RbLiCuPO₄ in No. 145, (112̄8) face, from the bulk band edges | ML-r2SCAN meta-GGA | ionization potential 4.31 eV
LaMgZrScO₆ in No. 2, (100) face, from the bulk band edges | ML-HSE06 hybrid DFT | ionization potential 7.12 eV
Mg5Ge10Te6Se9 in P21, (100) surface, from the bulk band edges | ML-r²SCAN+rVV10 | ionization potential 5.00 eV
Ba₃In₂WO₉ in No. 71, (100) face, from the bulk band edges | ML-r2SCAN meta-GGA | ionization potential 5.86 eV